Q: What does ML-r2SCAN+U shifted to the HSE06 gap give for Fe$_2$O(SeO$_4$)$_2$ in C2/m, no. 12?
A: The ideal PCE at 0.5 μm absorber thickness (direct transitions only) is 0.2 %.

Task: estimate the ML-r²SCAN result for Ti$_2$ScPd$_4$P$_3$ in P$\bar{4}$m2, no. 115.
Answer: Young's modulus E 132 GPa

Q: What does ML-r²SCAN give for ordered CaSn$_{2.5}$Ge$_{0.5}$ in I4mm, no. 107?
A: The C$_{44}$ is 15.4 GPa.

Q: What does ML-r²SCAN give for Lu4GaSn3 in R3m?
A: The reflectance trough wavelength is 525 nm.

Q: What does ML-r²SCAN give for La2Mg2ZrMnNi11 in F-43m?
A: The ε$_2$^inter(1 eV) is 52.5.

Task: estimate the ML-r²SCAN result for Pd$_7$RuSi$_2$ in I4/mmm, no. 139.
Answer: solar absorptance of an opaque sample 37.2 %

Task: estimate the ML-r2SCAN+rVV10 result for Ba$_2$MgSnTe$_4$ in C2/c, no. 15.
Answer: predicted direct band gap 1.86 eV

Q: What does ML-r²SCAN give for LaPb$_2$Ni$_2$ in P4/mbm, no. 127?
A: The R(550 nm) is 52.7 %.